Learned estimates of DFT results for possibly hypothetical materials:

## a-Ga0.19As0.44Te0.37
an ML model of a learned potential results
mass density: 5.09 g cm⁻³

## 1L-Bi2Te3/HfN(100)
ML-r2SCAN+rVV10 with HSE06 band edges results
remark: this method failed a lab check
n-type Schottky barrier: -0.89 eV

## Fe3Si on Ga2AsSb(110)
ML-DFT-r2SCAN results
interfacial energy per unit area (γ_int): 2.01 J m-2

## LuSnSe3 [P21/c]
ML-HSE06+D3 results
estimated VBM–CBM gap: 1.38 eV

## NaUP3O11 [P21/c]
ML-r2SCAN+U results
K0: 33.8 GPa

## Zn(0001)/Al2O3(0001) (corundum structure)
ML-r2SCAN+rVV10 with HSE06 band edges results
n-type Schottky barrier: 4.88 eV

## a-In0.88Si0.1La0.02O1.55
ML-r2SCAN+rVV10 results
remark: a learned potential made the glass
Young's modulus: 103 GPa

## RbPb4S5 [C2/m]
ML-r2SCAN+rVV10 results
K0: 45.2 GPa

## ZnN2Cl2 [R-3m], temperature: 300
ML-r2SCAN+D4 results
isotropic average of the lattice thermal conductivity tensor at 300 K without isotopic disorder (phonon Boltzmann equation, r2SCAN meta-GGA): 2.34 W/(m K)

## fcc cobalt metal, dilute Te solute
ML-DFT-r2SCAN results
E_sol relative to the pure solute element: 1.35 eV

## rhombohedral RbTbSe2(0001)/rhombohedral KNdS2(10-14)
ML-r2SCAN+rVV10 with HSE06 band edges results
remark: 4f levels left out
valence band lineup (film measured from the substrate): 2.44 eV

## Sc2CN [P63/mmc]
ML-DFT-r2SCAN results
K0: 179 GPa

## niobium metal [Im-3m], dilute Sn solute
ML-DFT-r2SCAN results
E_sol relative to the pure solute element: -0.80 eV

## Sr0.5Pb0.5TiO3/K0.5Ag0.5TaO3 on NaTa0.25Nb0.75O3(001)
an ML model of a dielectric-dependent hybrid+SOC results
remark: this method failed a lab check
conduction band lineup (second layer measured from the first layer): 0.07 eV

## Mo2Si2O7 [Fd-3m]
ML-r2SCAN+U results
remark: without LO-TO splitting
ω_max(Γ): 879 cm^-1

## SrTi2O5 [Cmcm]
ML-r2SCAN+U results
estimated VBM–CBM gap: 2.88 eV